These calculated values have been blurred a little, so none is exact

1. monoclinic HfO$_2$ [P2$_1$/c], Sr–vacancy complex (Sr$_{Hf}$–Va$_{O}$): approximate hybrid DFT (HSE06) E$_b$ (positive if bound) for Sr$_{Hf}^{2-}$ + Va$_{O}^{0}$ ⇌ (Sr$_{Hf}$–Va$_{O}$)$^{2-}$ 0.02 eV
2. zinc-blende AlAs [F-43m], Be on Al's site next to a vacancy of Al: approximate hybrid DFT (HSE06) (remark: Be_Al–v_Al can rearrange into a lower defect) ε(4−/3−) − E$_v$ 1.87 eV
3. monoclinic ZrO$_2$ [P2$_1$/c], Ga–Sr complex (Ga$_{Zr}$–Sr$_{Zr}$): approximate hybrid DFT (HSE06) E$_b$ (positive if bound) for Ga$_{Zr}^{1-}$ + Sr$_{Zr}^{2-}$ ⇌ (Ga$_{Zr}$–Sr$_{Zr}$)$^{3-}$ 0.22 eV
4. wurtzite GaN [P63mc], As on N's site next to Cd on Ga's site: approximate hybrid DFT (HSE06) (remark: As_N–Cd_Ga(+3) can rearrange into a lower defect; As_N–Cd_Ga can rearrange into a lower defect) E$_c$ − ε(1+/3+) 2.33 eV
5. bixbyite Sc$_2$O$_3$, diffusion of interstitial Ru, 1+ charge state, unpaired electrons: 1: approximate hybrid DFT (HSE06) 3D migration barrier 1.79 eV
6. Y2O3 [Ia-3], Si migration by the interstitial mechanism, bixbyite, charge +4: approximate DFT (r2SCAN) 3D migration barrier 3.16 eV
7. β-Ga$_2$O$_3$ [C2/m], C–Ca complex (C$_{O}$–Ca$_{Ga}$): approximate hybrid DFT (HSE06) E$_b$ (positive if bound) for C$_{O}^{1-}$ + Ca$_{Ga}^{1-}$ ⇌ (C$_{O}$–Ca$_{Ga}$)$^{2-}$ -1.19 eV
8. w-AlN, Ge–vacancy complex (Ge$_{Al}$–Va$_{N}$): approximate hybrid DFT (HSE06) E$_b$ (positive if bound) for Ge$_{Al}^{1+}$ + Va$_{N}^{1-}$ ⇌ (Ge$_{Al}$–Va$_{N}$)$^{0}$ 2.35 eV
9. h-BN [P63/mmc], Be on B's site next to N on B's site: approximate hybrid DFT (HSE06) acceptor ionization energy (1−/0) 3.19 eV
10. 4H-SiC, Ge–Mg complex (Ge$_{Si}$–Mg$_{Si}$): approximate hybrid DFT (HSE06) ε(2−/1−) − E$_v$ 1.39 eV
11. HfZrO$_4$ [Pc], Al–W complex (Al$_{Zr}$–W$_{Hf}$), modeled as an ordered alloy: approximate hybrid DFT (HSE06) E$_b$ (positive if bound) for neutral pair from neutral constituents 3.02 eV
12. Ge-I, Ga–S complex (Ga$_{Ge}$–S$_{Ge}$): approximate hybrid DFT (HSE06) E$_b$ (positive if bound) for Fermi level in the middle of the gap 1.16 eV
13. α-Al2O3 [R-3c], Ge on Al's site next to Hf on Al's site: approximate hybrid DFT (HSE06) ε(0/2+) − E$_v$ 4.89 eV
14. rhombohedral LaAlO$_3$, diffusion of interstitial S, 2+ charge state: approximate DFT (r2SCAN) E$_m$ along [1 2 $\bar{1}$] 1.48 eV
15. MgO [Fm-3m], N on O's site next to N on O's site: approximate hybrid DFT (HSE06) E$_b$ (positive if bound) for N$_{O}^{1+}$ + N$_{O}^{2+}$ ⇌ (N$_{O}$–N$_{O}$)$^{3+}$ 4.07 eV
16. beta-Si$_3$N$_4$, vacancy–vacancy complex (Va$_{N}$–Va$_{Si}$): approximate hybrid DFT (HSE06) (remark: v_Si can rearrange into a lower defect) E$_b$ (positive if bound) for Va$_{N}^{1+}$ + Va$_{Si}^{0}$ ⇌ (Va$_{N}$–Va$_{Si}$)$^{1+}$ 3.17 eV
17. diamond cubic Si [Fd$\bar{3}$m], Sn–Cu complex (Sn$_{Si}$–Cu$_{i}$): approximate hybrid DFT (HSE06) E$_b$ (positive if bound) for Sn$_{Si}^{0}$ + Cu$_{i}^{1+}$ ⇌ (Sn$_{Si}$–Cu$_{i}$)$^{1+}$ 0.13 eV
18. alpha-CaF$_2$, F–F complex (F$_{i}$–F$_{i}$): approximate hybrid DFT (HSE06) E$_b$ (positive if bound) for Fermi level in the middle of the gap -0.52 eV
19. zinc-blende SiGe [F-43m], Sn on Ge's site next to interstitial F, an ordered alloy: approximate hybrid DFT (HSE06) ε(1−/1+) − E$_v$ -0.17 eV
20. zinc-blende GaAs, Cu–Mg complex (Cu$_{Ga}$–Mg$_{Ga}$): approximate hybrid DFT (HSE06) ε(2−/1−) − E$_v$ 0.7 eV
21. low quartz (SiO$_2$), F–S complex (F$_{O}$–S$_{O}$): approximate hybrid DFT (HSE06) E$_b$ (positive if bound) for F$_{O}^{1-}$ + S$_{O}^{0}$ ⇌ (F$_{O}$–S$_{O}$)$^{1-}$ 0.46 eV
22. cubic GaSb, Zn–vacancy complex (Zn$_{Ga}$–Va$_{Ga}$): approximate hybrid DFT (HSE06) E$_b$ (positive if bound) for Zn$_{Ga}^{1-}$ + Va$_{Ga}^{2-}$ ⇌ (Zn$_{Ga}$–Va$_{Ga}$)$^{3-}$ -0.42 eV
23. orthorhombic YF$_3$, diffusion of interstitial Mg, 2+ charge state: approximate hybrid DFT (HSE06) E$_m$ along [0 1 0] 1.6 eV
24. NiSi2 [Fm-3m], B migration by the interstitial mechanism, fluorite-type: approximate DFT (r2SCAN) migration barrier at least along [1 0 0] 0.64 eV